Surrogate-model predictions

With estimated HSE06, we obtain for a Sn substitutional on Zr next to a Sn substitutional on Si in zircon (ZrSiO$_{4}$) an E$_{bind}$ (E$_{F}$ at the VBM, energy cost of separating the pair) of 0.15 eV.